Machine-learning estimates, not calculations

[surrogate r2SCAN meta-GGA] tetragonal stannous oxide, diffusion of interstitial Co, 2+ charge state: migration barrier = 0.62 eV
[estimated r2SCAN meta-GGA] ordered zincblende SiGe, diffusion of interstitial Re, 1- charge state: migration barrier = 1.39 eV
[ML-r2SCAN meta-GGA] bixbyite scandium(III) oxide, diffusion of interstitial B, 1- charge state: migration barrier = 1.79 eV
[estimated r2SCAN meta-GGA] AlAs [F-43m], P migration by the interstitial mechanism, zinc-blende, charge +1: migration barrier = 0.96 eV
[estimated r2SCAN meta-GGA] rhombohedral lithium tantalate, diffusion of interstitial Ru, 4+ charge state: migration barrier = 2.88 eV
[ML-r2SCAN meta-GGA] zincblende cadmium telluride, diffusion of interstitial Au, 1- charge state: migration barrier = 0.69 eV
[ML-HSE06 hybrid DFT] bulk 2H-tungsten diselenide, diffusion of interstitial Ni, 1+ charge state: migration barrier = 0.84 eV
[ML-estimated r2SCAN meta-GGA] wurtzite aluminum nitride, diffusion of interstitial Mg, neutral charge state: migration barrier = 1.33 eV
[surrogate HSE06 hybrid DFT] θ-aluminium oxide, diffusion of interstitial Cd, neutral charge state: migration barrier = 0.49 eV
[ML-estimated r2SCAN meta-GGA] rutile titania, migration of the As(O)–V(O) pair, 1+ charge state: migration barrier = 1.8 eV
[ML-r2SCAN meta-GGA] α-quartz germanium oxide, diffusion of interstitial C, 2- charge state: migration barrier = 1.94 eV
[ML-r2SCAN meta-GGA] hexagonal lanthanum(III) oxide, migration of the Ni(La)–V(La) pair, 4+ charge state: migration barrier = 2.13 eV
[ML-predicted HSE06 hybrid DFT] bulk 2H-molybdenum(IV) sulfide, diffusion of interstitial Cl, 1+ charge state: migration barrier = 1.27 eV
[ML-estimated HSE06 hybrid DFT] monoclinic hafnium dioxide, diffusion of interstitial Fe, 3+ charge state: migration barrier = 3.37 eV
[ML-estimated HSE06 hybrid DFT] wurtzite gallium(III) nitride, diffusion of interstitial Cl, 3+ charge state: migration barrier = 1.62 eV
[ML-predicted r2SCAN meta-GGA] rocksalt titanium mononitride, migration of the Ni(N)–V(N) pair: migration barrier = 3.34 eV
[estimated r2SCAN meta-GGA] Y2O3 [Ia-3], B migration by the interstitial mechanism, bixbyite, charge +3: migration barrier = 1.89 eV
[ML-predicted r2SCAN meta-GGA] diamond-cubic silicon, migration of the Be(Si)–V(Si) pair, 2+ charge state: migration barrier = 1.58 eV
[ML-estimated r2SCAN meta-GGA] zincblende gallium antimonide, migration of the Ca(Ga)–V(Ga) pair, 2+ charge state: migration barrier = 1.79 eV
[surrogate r2SCAN meta-GGA] diamond-cubic carbon, diffusion of interstitial Ru, 2+ charge state: migration barrier = 3.61 eV
[estimated HSE06 hybrid DFT] 3C-silicon carbide, migration of the Zn(C)–V(C) pair, neutral charge state: migration barrier = 5.77 eV
[estimated HSE06 hybrid DFT] garnet Y₃Al₅O₁₂, diffusion of interstitial Ni, 1+ charge state: migration barrier = 0.49 eV
[surrogate HSE06 hybrid DFT] wurtzite beryllia, diffusion of interstitial As, 1+ charge state: migration barrier = 1.09 eV
[ML-r2SCAN meta-GGA] zircon-type ZrSiO₄, diffusion of interstitial Be, 2+ charge state: migration barrier = 0.39 eV